ML-r2SCAN+U shifted to the HSE06 gap predicts that K3YF6 (P21/c) has an Abbe number of 98.
ML-r2SCAN shifted to the HSE06 gap predicts that orthorhombic Ba$_{2}$AcVN$_{4}$ (Pmn2$_{1}$, #31) has an Abbe number of 10.0.
ML-r2SCAN+U shifted to the HSE06 gap predicts that orthorhombic CrS(SH) (Pmn2$_{1}$, #31) has an Abbe number of 7.7.
ML-r2SCAN+U shifted to the HSE06 gap gives trigonal LiTlMgF$_{6}$ (P-31c, #163) an Abbe number of 49.5.
ML-r2SCAN shifted to the HSE06 gap gives orthorhombic ordered Ba$_{0.5}$Ca$_{0.5}$H$_{2}$ (Cmcm, #63) an Abbe number of 15.2.
ML-r2SCAN+U shifted to the HSE06 gap gives monoclinic NaFeB$_{4}$O$_{6}$F$_{3}$ (P2$_{1}$/c, #14) an Abbe number of 77.
ML-r2SCAN+U shifted to the HSE06 gap predicts that hexagonal CoBiF$_{5}$ (P-6, #174) has an Abbe number of 46.1.
ML-r2SCAN+rVV10 shifted to the HSE06 gap predicts that triclinic FrBrCl$_{3}$ (P1, #1) has an Abbe number of 11.9.